Estimated by a model fitted to DFT

ML-estimated HSE06 gives an extra H atom between lattice sites adjacent to Nb substituting for Hf in HfO2 in Pca21 (remark: shallow levels aren't counted) a transition level above valence band (-1/-2) of 4.68 eV.